{"compound": "Sc₅Nb₂Pd₂Ru₂Pt₂Rh₃", "space_group": "I4/mmm, No. 139", "method": "ML-DFT (r2SCAN)", "absorption of a small sphere in water (400 to 700 nm) [μm²/μm³]": 12}
{"compound": "Sc₃Co₄Ni₂Pt₂₇", "space_group": "P4/mmm, No. 123", "method": "ML-DFT (r2SCAN)", "absorption of a small sphere in water (400 to 700 nm) [μm²/μm³]": 12}